ML-r²SCAN+rVV10 predicts that KLaGeS₄ (P2₁/m, monoclinic) has an electron effective mass m* of 1.11 m0.

ML-r²SCAN with HSE06 band edges gives a Pd₂B contact to 6H-SiC(0001) (remark: this method failed a lab check) a Φ_Bn of 1.32 eV.

ML-DD-RSH-CAM predicts that a Ga antisite on the Ba site in BaGa₄O₇ (Pnma, orthorhombic) (remark: further charges may be stable) has a (-1/0) CTL above the VBM of 4.64 eV.

an ML model of a dielectric-dependent hybrid+SOC gives the β-Ga₁.₇₅In₀.₂₅O₃/β-AlGaO₃ heterojunction, pseudomorphic on β-Al₀.₅In₀.₂₅Ga₁.₂₅O₃(001) (remark: this method failed a lab check) a ΔE_c (second layer relative to the first layer) of 1.02 eV.

ML-r²SCAN+rVV10 with HSE06 band edges gives an O antisite on the Ge site in antiperovskite Sr₃GeO (Pnma, orthorhombic) (remark: further charges may be stable) a (0/+1) CTL above the VBM of 0.32 eV.

ML-r²SCAN with HSE06 band edges predicts that V3B2 on β-Ga2O3(010) (remark: this method failed a lab check) has a Φ_Bn of 0.33 eV.

ML-HSE06 hybrid DFT predicts that an O vacancy in Ni₂SnHfO₆ (Fm3̄m, cubic) (remark: further charges may be stable) has a (0/+1) CTL above the VBM of 2.20 eV.

ML-HSE06 hybrid DFT gives an In antisite on the Se site in copper indium selenide (CuInSe₂) (I4̄2d, tetragonal) (remark: further charges may be stable) a (0/+1) CTL above the VBM of 0.72 eV.

ML-HSE06 hybrid DFT gives Li3Y2InF12 (P2/c) an electronic dielectric constant of 2.15.

ML-r²SCAN+rVV10 predicts that trigonal Ge₂As₂Te₅(0001) on cubic Ge(100) (remark: this method failed a lab check) has an ideal work of separation (W_sep) of 0.71 J m⁻².

ML-r2SCAN meta-GGA predicts that amorphous Ta38Al35Si27 oxide (remark: a learned potential made the glass) has a formation energy per atom (ΔE_f) of -2.98 eV per atom.

an ML model of a learned potential predicts that amorphous Sc55Si45 oxide has a mass density ρ_m of 3.08 g/cm3.